Estimated by a model fitted to DFT

TiO2(101) [I41/amd]/KBrO3(11-20) junction | ML-predicted r2SCAN+rVV10 | work of separation per unit area: 0.61 J/m2
Fe(100)/monoclinic Al2O3(100) junction | ML-predicted r2SCAN+rVV10 (remark: this method failed a lab check: work of separation) | work of separation per unit area: 1.49 J/m2
NaBiO3(0001)/K2SO4(100) junction | ML-predicted r2SCAN+rVV10 | work of separation per unit area: 0.57 J/m2
Pt(111)/ZrGe2(001) junction | ML-predicted r2SCAN+rVV10 | work of separation per unit area: 3.83 J/m2